# Machine-learning estimates for real and hypothetical materials

LaZrW4 (space group F-43m, #216) / ML-DFT-r2SCAN / interband ε2 (0.75 eV) 56
Ta6CrRu (space group I4/mmm, #139) / ML-DFT-r2SCAN / interband ε2 (0.75 eV) 44.3
ScFe2Al2 (space group P4/mbm) / ML-DFT-r2SCAN / interband ε2 (0.75 eV) 41.7
RuIr3 (space group Fmm2, #42) / ML-DFT-r2SCAN / interband ε2 (0.75 eV) 61
Sc4NiAg3 (space group R-3m, #166) / ML-DFT-r2SCAN / interband ε2 (0.75 eV) 16.7
OIrSc3 (space group I4mm, #107) / ML-DFT-r2SCAN / interband ε2 (0.75 eV) 29.5
SrZrPt (space group P-62m, #189) / ML-DFT-r2SCAN / interband ε2 (0.75 eV) 26.8
CaAu3Si (space group P4/nmm, #129) / ML-DFT-r2SCAN / interband ε2 (0.75 eV) 31.8
Ca2Y4Si3P (space group P4mm, #99) / ML-DFT-r2SCAN / interband ε2 (0.75 eV) 13.5
La3Zn2Ag4 (space group C2/m, #12) / ML-DFT-r2SCAN / interband ε2 (0.75 eV) 61
ordered YTe0.5S0.5 (space group Fm-3m, #225) / ML-DFT-r2SCAN / interband ε2 (0.75 eV) 30.5
Ca2Cu3AlP4 (space group P-4m2, #115) / ML-DFT-r2SCAN / interband ε2 (0.75 eV) 6.3
Mg16Zn3P3Au4 (space group Cmcm, #63) / ML-DFT-r2SCAN / interband ε2 (0.75 eV) 57
Sr3ScCo2 (space group P4/mmm, #123) / ML-DFT-r2SCAN / interband ε2 (0.75 eV) 29.0
Ca8Ni4B (space group Fd-3m, #227) / ML-DFT-r2SCAN / interband ε2 (0.75 eV) 42.3
Zr6Os7N16 (space group P-3m1, #164) / ML-DFT-r2SCAN / interband ε2 (0.75 eV) 25.9